Sr2Cu2Sn (C2/c) was studied in ML-r²SCAN, where its plasma frequency equals 1.51 eV. Within ML-HSE06, Br5CdLiPb (R3c, no. 161) is found to have a predicted band gap of 4.04 eV. cubic cesium auride (110) grown on cubic strontium titanate (100) was studied in ML-r²SCAN+rVV10 with HSE06 band edges, where its valence offset (film less substrate) equals 2.51 eV. Within ML-HSE06, Co4O12RuSb2Ta (P-1, no. 2) is found to have a predicted band gap of 1.94 eV.